amorphous Nb₀.₉₂Ca₀.₀₈ | ML-r²SCAN (remark: a learned potential made the glass) | gravimetric density: 7.5 g/cm³
NiRh₄ (space group Imma) | ML-r²SCAN | plasma energy: 5.9 eV
ThHf₂O₆ (space group P3̄1m) | ML-r²SCAN | hole effective mass: 1.7 m0
amorphous Si–C (57 at.% Si and 43 at.% C, 2.355 g/cm3) | ML-r2SCAN+rVV10 (remark: a learned potential made the glass) | tensile modulus: 170 GPa